Surrogate-model predictions

zinc-blende InP, substitutional Te on the P sublattice diffusing with a P vacancy with charge -2 by estimated HSE06 => activation energy for migration 2.61 eV
3C-SiC, In_Si-V_Si pair in the -1 charge state by ML-HSE06 => long-range migration barrier 5.32 eV
silicon, Ti in interstitial configuration, q = +2 by estimated r2SCAN => kinetic barrier to long-range diffusion 1.52 eV
HfO2 [P21/c], interstitial Fe atoms, q = +2, monoclinic by ML-predicted r2SCAN => migration barrier 3.51 eV
YOF [R-3m], interstitial Be atom, q = +2, rhombohedral by surrogate HSE06 => hopping barrier for long-range diffusion 1.12 eV
AlN [P63mc], P_Al-V_Al pair [-1], wurtzite by ML-predicted r2SCAN => migration energy 3.41 eV
Y3Al5O12, Ca interstitial, q = +2, garnet by ML-estimated HSE06 => migration barrier 0.89 eV
CdTe, Zr interstitial in the +1 charge state, zinc-blende by ML-HSE06 => long-range migration barrier 1.35 eV